Approximate values from a learned model for materials that may not exist.

Task: estimate the ML-r²SCAN result for Mo2Ru5GaB2 (P4/mbm).
Answer: absorption of a small sphere in water (400 to 700 nm) 8.5 μm²/μm³

Q: What does ML-r²SCAN give for Al1 C3 Ir4 La2 (P-4m2)?
A: The absorption of a small sphere in water (400 to 700 nm) is 13 μm²/μm³.

Q: What does ML-r²SCAN give for Mg1 Mn2 Ni1 (I-4m2)?
A: The absorption of a small sphere in water (400 to 700 nm) is 13 μm²/μm³.

Task: estimate the ML-r²SCAN result for Cu2 In4 Sc3 (C2/m).
Answer: absorption of a small sphere in water (400 to 700 nm) 15 μm²/μm³

Task: estimate the ML-r²SCAN result for Al1 Ca1 Cu1 Ga1 Ir3 Ti2 (P1).
Answer: absorption of a small sphere in water (400 to 700 nm) 11 μm²/μm³

Q: What does ML-r²SCAN give for SrInAg (P-62m)?
A: The absorption of a small sphere in water (400 to 700 nm) is 26 μm²/μm³.

Q: What does ML-r²SCAN give for Ge4 Ni2 Y1 Zr1 (P4mm)?
A: The absorption of a small sphere in water (400 to 700 nm) is 15 μm²/μm³.

Q: What does ML-r²SCAN give for Mo5 Rh1 Te6 (Fm-3m)?
A: The absorption of a small sphere in water (400 to 700 nm) is 8.7 μm²/μm³.

Task: estimate the ML-r²SCAN result for Fe1 Pd6 Pt5 (Immm).
Answer: absorption of a small sphere in water (400 to 700 nm) 12 μm²/μm³

Q: What does ML-r²SCAN give for Co3 Ga16 La4 (P4/mmm)?
A: The absorption of a small sphere in water (400 to 700 nm) is 11 μm²/μm³.

Task: estimate the ML-r²SCAN result for Ag2 B1 S4 Zn1 (I-42m).
Answer: absorption of a small sphere in water (400 to 700 nm) 3.9 μm²/μm³

Task: estimate the ML-r²SCAN result for Au1 Ca2 Ga1 (Amm2).
Answer: absorption of a small sphere in water (400 to 700 nm) 35 μm²/μm³